{"compound": "BaLa2SnO5", "space_group": "P4/mbm, No. 127", "method": "ML-r2SCAN shifted to the HSE06 gap with spin–orbit coupling", "ideal solar cell efficiency for a 0.5 μm thick absorber with direct absorption only [%]": 2.5}
{"compound": "CdV(AsO4)2", "space_group": "C2/m, No. 12", "method": "ML-r2SCAN+U shifted to the HSE06 gap", "ideal solar cell efficiency for a 0.5 μm thick absorber with direct absorption only [%]": 1.8}
{"compound": "Fe2ScSbS5", "space_group": "P6_3/m, No. 176", "method": "ML-r2SCAN+rVV10 shifted to the HSE06 gap", "ideal solar cell efficiency for a 0.5 μm thick absorber with direct absorption only [%]": 23.6}
{"compound": "MgAlVS4", "space_group": "Imma, No. 74", "method": "ML-r2SCAN shifted to the HSE06 gap", "ideal solar cell efficiency for a 0.5 μm thick absorber with direct absorption only [%]": 20.6}
{"compound": "K9Rb3Sr8Np4S24", "space_group": "P-1, No. 2", "method": "ML-r2SCAN+rVV10 shifted to the HSE06 gap", "ideal solar cell efficiency for a 0.5 μm thick absorber with direct absorption only [%]": 20.5}
{"compound": "Sr2Ca3As4", "space_group": "P2_1/c, No. 14", "method": "ML-r2SCAN+rVV10 shifted to the HSE06 gap", "ideal solar cell efficiency for a 0.5 μm thick absorber with direct absorption only [%]": 22.9}
{"compound": "K4Ru2Br3ClF8", "space_group": "P42/mcm", "method": "ML-r2SCAN shifted to the HSE06 gap", "ideal solar cell efficiency for a 0.5 μm thick absorber with direct absorption only [%]": 4.5}
{"compound": "NaAl2PN4", "space_group": "I-42m, No. 121", "method": "ML-r2SCAN shifted to the HSE06 gap", "ideal solar cell efficiency for a 0.5 μm thick absorber with direct absorption only [%]": 0.0}
{"compound": "CaMn3(CO3)4", "space_group": "R32, No. 155", "method": "ML-r2SCAN+U shifted to the HSE06 gap", "ideal solar cell efficiency for a 0.5 μm thick absorber with direct absorption only [%]": 0.0}
{"compound": "Ag3RuF7", "space_group": "Cm", "method": "ML-r2SCAN shifted to the HSE06 gap", "ideal solar cell efficiency for a 0.5 μm thick absorber with direct absorption only [%]": 10.3}
{"compound": "Sr3FeCrO6", "space_group": "R-3c", "method": "ML-r2SCAN+U shifted to the HSE06 gap", "ideal solar cell efficiency for a 0.5 μm thick absorber with direct absorption only [%]": 1.3}
{"compound": "HgH16C13Br2N3", "space_group": "P1, No. 1", "method": "ML-r2SCAN+rVV10 shifted to the HSE06 gap", "ideal solar cell efficiency for a 0.5 μm thick absorber with direct absorption only [%]": 3.5}